Surrogate-model predictions

## monoclinic MoO₂(101̄)/MgPSe₃(0001) stack
surrogate r2SCAN+rVV10 results
remark: this method failed a lab check: work of separation
work per unit area to separate the interface into two free surfaces: 0.23 J/m2

## VNi₃(001)/PdGa(100) stack
surrogate r2SCAN+rVV10 results
work per unit area to separate the interface into two free surfaces: 3.87 J/m2

## YbSi₂(112̄0)/Rh(111) stack
surrogate r2SCAN+rVV10 results
work per unit area to separate the interface into two free surfaces: 3.97 J/m2

## Fdd2 Y3Ge5(001) on Pm-3m BaNbO3(100)
surrogate r2SCAN+rVV10 results
work per unit area to separate the interface into two free surfaces: 1.86 J/m2